The following values are all machine-learning estimates of the named functional's results, rather than calculations or measurements. Some random noise has been added.

Note that the ML-estimated HSE06 binding energy (cost of moving the two defects far apart, all species neutral) for Sc at an interstitial site and Fe at an interstitial site on neighbouring sites in TiO2 (I41/amd) is -0.4 eV.
For reference, the ML-estimated HSE06 complex binding energy (sum of the two neutral formation energies minus that of the neutral pair) for Cd occupying one Si site paired with a single Cr interstitial at nearest-neighbour distance in SiGe (F-43m) is 1.9 eV.
The relaxed work of separation (cost per unit area of detaching the film, with the impurity on the more favourable face) obtained with ML-estimated r2SCAN for Na(110) bonded to fluorite-type SrF2(111) with 5.6 Cl atoms per square nanometre in between (remark: not checked against measurements) is about 0.51 J/m2.
As for a pair of adjacent defects in Al2O3 (C2/m) comprising the Mn interstitial and a single C atom replacing O (remark: all defects neutral), the binding energy with ML-estimated HSE06 comes out at 5.27 eV.
ML-estimated HSE06 pairwise binding energy for Cu at a site normally held by Si and the Ge monovacancy in adjacent positions in the SiGe, ordered as zinc blende (the real alloy is random) lattice (remark: all defects neutral): 1.5 eV.
For an extra Mn atom between lattice sites at the interface that Si(001) forms with Sc3Si5 (remark: an idealized interface), the segregation energy (energy change on moving the dopant from inside the semiconductor to its most stable interface site) expected from ML-estimated r2SCAN is -2.1 eV.
Here the defect-pair binding energy (all species neutral, positive for attraction) for the Mn_i defect as a nearest neighbour of the Sc-on-Si substitution in silicon is given by ML-estimated HSE06 as 2.0 eV.
For the Mo/Ge(001) heterointerface hosting Sc at an interstitial site (remark: an idealized interface), the segregation energy expected from ML-estimated r2SCAN is -1.79 eV.
Density functional theory with ML-estimated r2SCAN+rVV10 puts the work of separation (relaxed separated slabs minus the joined interface, per unit area, with the impurity on its preferred side) for Cu(111) on TaSi2(0001) (C40 structure) with C at a dose of 1.4e15 cm^-2 where the two meet (remark: this method has passed no lab check, and failed one on pairs that react) at about 2.4 J/m².
The table lists the ML-estimated HSE06 pairwise binding energy for a defect pair in ZnO (P63mc) with the Ag interstitial next to S substituting for O (remark: all defects neutral) as 0.23 eV.
Density functional theory with ML-estimated r2SCAN puts the segregation energy (negative when the best interface site is more stable than a site inside the semiconductor) for the amorphous Y2Zr2O7/Si3Ge(001) interface with substitutional B (remark: an idealized interface; a learned potential made the glass) at -0.2 eV.
The binding energy (cost of moving the two defects far apart, all species neutral) that ML-estimated HSE06 assigns to GaN (P63mc) with an extra Ag atom between lattice sites sitting right next to the Ni_i defect is 2.00 eV.
For a vacant Si site directly beside the Sc-on-Ge substitution in SiGe, ordered as zinc blende (the real alloy is random) (remark: all defects neutral), we find the ML-estimated HSE06 binding energy to be about 3.0 eV.
Density functional theory with ML-estimated HSE06 puts the sequential binding energy (energy with which the preformed neutral cluster holds one further neutral interstitial) for the complex formed when the Nb_i defect joins the dopant-decorated vacancy BV in germanium at 3.7 eV.
For the interfacial work of separation (both surfaces relaxed, impurity retained by the one that binds it more strongly) of a film of In(101) on ZrC(001) (rock salt structure) with 11.8 atoms of O per square nanometre at the interface (remark: this method has passed no lab check, and failed one on pairs that react), ML-estimated r2SCAN+rVV10 yields 1.36 J/m².
